Within ML-r²SCAN+rVV10, trigonal AsPRu2Se (#157) is found to have a density of 8.0 g/cm³.
Within ML-r2SCAN, rhombohedral Ba2Cu2RhO6 (#166) is found to have a density of 6.3 g/cm³.
rhombohedral Zr4NbW11 (#166) was studied in ML-r2SCAN, where its density equals 14 g/cm³.
Within ML-r²SCAN+rVV10, monoclinic Fr5BiTe4 (#5) is found to have a density of 5.7 g/cm³.